| compound | symmetry | system | theory | remark | result |
|---|---|---|---|---|---|
| CsAlMo2O8 (cesium aluminum molybdenum oxide) | Cm | - | ML-r²SCAN+rVV10, averaged at 300 K | - | average hole effective mass 5.3 m₀ |
| CaCd3Mo2Sn2O12 | P1 | (010) face | ML-r2SCAN meta-GGA | - | surface energy per unit area 1.00 J m-2 |
| ordered Mg0.5Cd0.5Si0.5Ge0.5P2 | P-1 | - | ML-r2SCAN meta-GGA | - | ε_s 11.6 |
| WTe2 | P63/mmc | N on Te's site, in the growth that favours it most | ML-r²SCAN+rVV10 with HSE06 band edges | further charges may be stable | energy of defect formation with the Fermi level at the gap centre 1.39 eV |
| intermetallic Sc4Ni2Cu3 | P-3m1 | - | ML-r2SCAN meta-GGA | - | predicted band gap 0.00 eV |
| Na2MnCr2O6 (sodium manganese chromium oxide) | C2/m | neutral vacancy on the sodium sublattice, in the sodium-rich limit | ML-r²SCAN+U | - | formation enthalpy 3.63 eV |
| glassy boron silicon calcium oxynitride (Si/(B+Si+Ca) = 0.21, Ca/(B+Si+Ca) = 0.14, N/(N+O) = 0.22) | - | - | ML-r²SCAN+rVV10 | a learned potential made the glass | density ρ 2.27 g/cm³ |
| Pr2CuO4 (praseodymium copper oxide) | I4/mmm | oxygen vacancy (V_O) diffusion, ion charge: -2, path: the easiest | ML-r²SCAN on a learned potential's paths | - | migration energy barrier 0.79 eV |
| ZnH2 (zinc hydride) | P2_1/c | - | ML-r²SCAN+rVV10 | - | ΔE_f 0.07 eV atom⁻¹ |
| Ag2Pt3S4 | Fmmm | at 300 K | ML-r²SCAN+rVV10 | - | κ_L (isotopically pure) 2.77 W/(m K) |
| BaGe2O6 | P4_2/mnm | - | ML-r²SCAN+U | - | shear modulus of elasticity 62 GPa |
| orthorhombic gadolinium scandate (100) contacted by monoclinic Pt6Si5(001) | - | - | ML-r²SCAN+rVV10 with HSE06 band edges | this method failed a lab check; 4f levels left out | n-type SBH 2.48 eV |
| BaAcAgSe3 (barium actinium silver selenide) | Cm | - | ML-HSE06 hybrid DFT | - | predicted band gap 2.20 eV |
| amorphous La65Al21Sr8Co6 oxynitride with 51% N | - | - | ML-r²SCAN+rVV10 | a learned potential made the glass | energy of formation from the elements -2.35 eV atom⁻¹ |
| Pmmn Cu3Sn(100) on P-4m2 InGaP2(100) [zincblende (110)] | - | - | ML-r²SCAN+rVV10 with HSE06 band edges | this method failed a lab check | n-type SBH 0.80 eV |
| orthorhombic BaAu2P4(111) deposited on Ta3As5(001) (Cmcm) | - | - | ML-r²SCAN+rVV10 | this method failed a lab check | W_sep 1.62 J m-2 |
| Ga2TeS2 | Cc | (010) face | ML-r²SCAN+rVV10 | - | surface energy per unit area 0.53 J m-2 |
| CsVO3 (cesium vanadium oxide) | Pbcm | (120) face, from the bulk band edges | ML-HSE06 hybrid DFT | - | ionization energy 8.12 eV |
| Ba7Sn2AtPt14O32 | P-3c1 | - | ML-r2SCAN meta-GGA | - | ΔE_f -1.44 eV atom⁻¹ |
| Zn0.6875Cd0.3125S0.8125Te0.1875/AlxGa1−xAs (x = 0.5) heterojunction grown on Si0.34375Ge0.65625(001) | - | - | ML-HSE06 + SOC | this method failed a lab check | valence band offset (Zn0.6875Cd0.3125S0.8125Te0.1875 relative to Al0.5Ga0.5As) -0.63 eV |
| trigonal CaO2H2(0001) contacted by tetragonal ruthenium dioxide (101) | - | - | ML-r²SCAN+rVV10 with HSE06 band edges | this method failed a lab check | n-type SBH 4.00 eV |
| stack with a mixed oxide of lutetium (50%) and phosphorus (50%) between amorphous SiO2 and amorphous HfO2 | - | - | ML-r2SCAN meta-GGA | a learned potential made the glass; this method failed a lab check; the HfO2 is largely crystalline | V_th shift -0.267 V |
| Ti2RuO5 (titanium ruthenium oxide) | Cc | - | ML-r²SCAN+U | - | electron effective mass m* 2.63 m₀ |
| Cu3Au(111) bonded to α-silicon nitride-type silicon nitride (10−10) | - | - | ML-r²SCAN+rVV10 | this method failed a lab check | W_sep 1.82 J m-2 |
| glassy Ba0.65Hf0.17Y0.14Ti0.04O1.28 | - | - | ML-r²SCAN with HSE06's shift | a learned potential made the glass; this method failed a lab check | predicted Tauc gap energy E_T 4.40 eV |
| Ta | Fm-3m | isolated P solute atom | ML-r2SCAN meta-GGA | - | solution enthalpy referenced to the pure solute element -0.68 eV |
| Cr15Ta16WO88 (chromium tantalum tungsten oxide) | R3m | - | ML-HSE06 hybrid DFT | - | predicted band gap 3.14 eV |
| Mg23Zn8WTe32 (magnesium zinc tungsten telluride) | P-42m | - | ML-r²SCAN+rVV10 | - | shear modulus of elasticity 14.6 GPa |
| In0.3125Ga0.6875As/Al0.6875Ga0.3125Sb on In0.0625Ga0.9375Sb(001) | - | - | ML-HSE06 + SOC | this method failed a lab check | conduction band offset (Al0.6875Ga0.3125Sb relative to In0.3125Ga0.6875As) 1.35 eV |
| CdSb4O9 | R-3 | - | ML-r2SCAN meta-GGA | - | electron effective mass m* 0.93 m₀ |
| amorphous Bi56Zr37La7 oxide | - | - | ML-r²SCAN+rVV10 | a learned potential made the glass | density ρ 7.26 g/cm³ |
| CuTa2O6 (copper tantalum oxide) | Pnma | oxygen vacancy (V_O) diffusion, ion charge: -2, path: the easiest | ML-HSE06 on a learned potential's paths | - | migration energy barrier 0.91 eV |